Q: What does ML-r2SCAN+rVV10 give for amorphous In$_{14}$Ga$_{86}$ (remark: a learned potential made the glass)?
A: The modulus of elasticity is 56 GPa.

Q: What does ML-DFT-r2SCAN give for Fe$_2$Cu$_6$Pt$_4$Au$_3$(11$\bar{2}$0) [R$\bar{3}$, #148]?
A: The work function is 4.83 eV.

Q: What does ML-r2SCAN+rVV10 give for 2L-LiOH (remark: this method failed a lab check)?
A: The work of separation is 0.307 J m-2.

Q: What does ML-DFT-HSE06 give for LiCa2RePN3 [Amm2]?
A: The high-frequency dielectric constant ε$_∞$ is 6.05.